Estimates for ideal, clean interfaces

Calculations on cubic Yb(100) grown on cubic Co2MnGa(100) with estimated r2SCAN+rVV10 yield a work of separation W_sep of 2.93 J m⁻².
Calculations on tetragonal Co2B(101) grown on Ruddlesden-Popper Ca3Ti2O7(100) with estimated r2SCAN+rVV10 (remark: this method failed a lab check: work of separation) yield a work of separation W_sep of 1.05 J m⁻².
With estimated r2SCAN+rVV10, we obtain for Cmc21 MoP2(010) on Fd-3m Ge(111) (remark: this method failed a lab check: work of separation) a work of separation W_sep of 1.5 J m⁻².
With estimated r2SCAN+rVV10, we obtain for L12 HfIr3(111) grown on hexagonal Ti2InN(0001) a work of separation W_sep of 5.82 J m⁻².